Learned estimates of DFT results for possibly hypothetical materials:

Nd2ZnZrO6 (P21/c) by ML-r2SCAN => hole mass 1.79 m_e
hexagonal LaCeH2S2(0001) surface (P-6m2) by ML-r²SCAN+rVV10 => ionization potential 3.90 eV
orthorhombic Bi3NF6 (Pbcm) by ML-r2SCAN => mean electron mass 0.73 electron masses
amorphous Ge9Sb9Te51Se31 by ML-r²SCAN+D3 (remark: a learned potential made the glass) => predicted gap without tail states 1.08 eV
rhombohedral As (R-3m), dilute Ru solute by ML-r²SCAN+rVV10 => heat of solution from its element 0.83 eV
amorphous Si-B-P-O (cation ratio Si:B:P = 65:26:9) by ML-r²SCAN+rVV10 (remark: a learned potential made the glass) => Young's modulus 50.3 GPa
triclinic Nd2WTe4O14 (P-1) by ML-HSE06 (remark: 4f levels left out) => predicted band gap 4.54 eV
triclinic LiIn5Sn4(10-1) surface (P-1) by ML-r2SCAN => surface energy 0.39 J/m²
hexagonal HfWNi6 (P-6) by ML-r2SCAN => shear modulus 94 GPa
tetragonal FeTc4 (P4/mmm) by ML-r2SCAN => shear modulus 125 GPa
orthorhombic Eu2Ti2O7(112) surface (Imma), from the bulk band edges by ML-HSE06 => ionization potential 7.28 eV
Mg4TeS3 (P-43m), (210) surface by ML-r²SCAN+rVV10 => surface energy 0.87 J/m²
Si5Nb6O25 (P-1), neutral O vacancy, O-rich by ML-r2SCAN => defect formation energy 4.90 eV
Ca4NbSbO (Cmcm) by ML-r²SCAN+rVV10 => energy of formation -1.23 eV per atom
Ge0.7Zr0.3S1.45N0.36/InP gate stack by ML-r²SCAN with hybrid band edges (remark: a learned potential made the glass; this method failed a lab check) => electron barrier 1.62 eV
Nd3BiO6 (R-3) by ML-r2SCAN => static permittivity 23.6
tetragonal ordered Hf0.5Ti0.5RhCuAl (P-4m2) by ML-r2SCAN => predicted band gap 0.00 eV
YZnAl (P-6m2) by ML-r2SCAN => shear modulus 58 GPa
film of Nb3Au on ZnO(0001) by ML-r²SCAN with HSE06 band edges (remark: this method failed a lab check) => electron barrier -0.69 eV
LaGaO3/Ca0.5Pb0.5Zr0.5Hf0.5O3 heterojunction, coherently strained to (001)-oriented Ba0.5Ca0.5Zr0.75Ti0.25O3 by an ML model of a dielectric-dependent hybrid + SOC (remark: this method failed a lab check) => electron barrier from the first layer into the second 0.12 eV
monoclinic ZnTiO3 (C2/c), point defect V_Ti, in the growth that favours it most by ML-r²SCAN with HSE06 band edges (remark: further charges may be stable) => formation energy with Fermi level in mid gap 4.17 eV
Ba dissolved in Co (hcp) at 650 K by ML-r2SCAN => free energy of segregation to grain boundaries -2.05 eV
amorphous Al22In9S69 by ML-r²SCAN with HSE06's shift (remark: a learned potential made the glass; this method failed a lab check) => predicted Tauc gap 2.65 eV
orthorhombic MgPd5Te2 (Cmcm) by ML-r2SCAN => energy of formation -0.40 eV per atom